# A fitted model's guesses for materials that may not exist (not calculations)

Q: What does ML-r2SCAN give for Ca$_2$CuAg$_7$ (space group P$\bar{4}$m2, No. 115)?
A: The 13 component of the elastic stiffness tensor in Voigt notation is 60 GPa.

Task: estimate the ML-r2SCAN result for Ba2Ce3Zn5Ag2Pd3 (space group Pm-3m).
Answer: reflectance R(λ$_{dip}$) 42 %

Q: What does ML-PBEsol give for N$_2$SbO$_2$ (space group I4/mmm, No. 139)?
A: The volume per atom is 17 Å3/atom.

Task: estimate the ML-r2SCAN result for Sc$_3$Ir$_2$Si$_4$ (space group C2/m, No. 12).
Answer: ω$_p$,min 2.2 eV

Q: What does ML-r2SCAN give for Ba$_2$IrAuGa (space group P4/nmm, No. 129)?
A: The cohesive energy per atom is 4.1 eV atom⁻¹.

Task: estimate the ML-r2SCAN+rVV10 with HSE06 band edges result for Na$_2$O(110) (Fm$\bar{3}$m) deposited on Cu$_2$CdSnTe$_4$(001) (I$\bar{4}$2m).
Answer: conduction-band offset (Na$_2$O minus Cu$_2$CdSnTe$_4$) 1.6 eV

Q: What does ML-r2SCAN give for Er$_3$Te$_3$Ge$_8$ (space group Immm, No. 71)?
A: The 33 component of the elastic stiffness tensor in Voigt notation is 109 GPa.

Task: estimate the ML-r2SCAN result for Ca$_6$In$_2$C (space group P2$_1$/c, No. 14).
Answer: ρλ along the most favorable axis 30 ×10⁻¹⁶ Ω m²

Q: What does ML-r2SCAN+rVV10 and r2SCAN give for Ga$_2$Se$_2$S (space group I4$_1$md, No. 109)?
A: The highest infrared intensity among the vibrational modes is 357 km/mol.

Task: estimate the ML-r2SCAN + SOC result for Hf$_{14}$H$_{26}$MgO$_{20}$S$_2$ (space group P$\bar{1}$, No. 2).
Answer: spin splitting of the valence band 0.0 meV

Task: estimate the ML-r2SCAN result for Cu3Au2Sn (space group Cm).
Answer: 66 component of the elastic stiffness tensor in Voigt notation 30 GPa

Task: estimate the ML-r2SCAN result for HfTaNb (space group I4mm).
Answer: total density of states (TDOS) at E$_F$ 1.3 per eV per atom